Machine-learning estimates (not calculations)

Calculations on MnBaGe (manganese barium germanide) (P4/nmm) with ML-r2SCAN yield an imaginary dielectric function ε2(633 nm) of 16.3.
With ML-r2SCAN, we obtain for Ba6Ge9Sb3Pd8Pt4 (P-43m) an imaginary dielectric function ε2(633 nm) of 12.3.